hexagonal AgBr in P63mc, hexagonal
functional: ML-r2SCAN+D4
bulk modulus: 32.8 GPa

tetragonal ZnCdBe2Te4 in P-42m, tetragonal
functional: ML-r2SCAN+rVV10
estimated band gap: 2.05 eV

amorphous Se25Te75
functional: ML-r2SCAN+rVV10
remark: a learned potential made the glass
density: 5.49 g/cm³

Rb24La7CrSb16O48 in P-3m1
functional: ML-r²SCAN
formation energy: -2.07 eV/atom

orthorhombic ZrAcSi3Cl in Cmcm, orthorhombic
functional: ML-r²SCAN
shear modulus: 44.3 GPa

trigonal Bi2Mg2Ba in P-3m1, trigonal, (0001) surface, from the bulk band edges
functional: ML-r2SCAN+rVV10
ionization potential: 3.87 eV

non-crystalline Sc0.45Hf0.41Zr0.14O0.71N0.71
functional: ML-r2SCAN with HSE06's shift
remark: a learned potential made the glass; this method failed a lab check
estimated Tauc gap: 3.18 eV

amorphous Ge32Si30Te38
functional: ML-r2SCAN+rVV10
remark: a learned potential made the glass
Young's modulus: 41.4 GPa

LiHgCl3 in Cmc21
functional: ML-HSE06, on the structure from r2SCAN+rVV10
electronic permittivity in HSE06: 3.38

tetragonal Co2PrSb2 in I4/mmm, tetragonal
functional: ML-r²SCAN
shear modulus: 50 GPa

orthorhombic IrSn2O6 in Cmmm, orthorhombic
functional: ML-r²SCAN
mean linear thermal expansion at 300 K: 3.8 ppm/K

rhombohedral LaP3O6 in R-3, rhombohedral, (21-34) surface
functional: ML-r²SCAN
ionization potential: 5.83 eV